KLiZn₂As₂S₆ (space group No. 23), temperature: 300 | ML-r2SCAN | r2SCAN-BTE orientationally averaged lattice thermal conductivity at 300 K in the isotopically pure limit: 0.94 W m⁻¹ K⁻¹
Cu₂AgP₆ (space group No. 14), temperature: 300 K | ML-r2SCAN+rVV10 | phonon thermal conductivity of the isotopically pure crystal: 1.04 W m⁻¹ K⁻¹
ScB₃O₆ (space group No. 60), temperature: 300 | ML-r2SCAN | r2SCAN-BTE orientationally averaged lattice thermal conductivity at 300 K in the isotopically pure limit: 6.7 W m⁻¹ K⁻¹
BrHgAsN (space group No. 24) | ML-r2SCAN | r2SCAN-BTE orientationally averaged lattice thermal conductivity at 300 K in the isotopically pure limit: 0.55 W m⁻¹ K⁻¹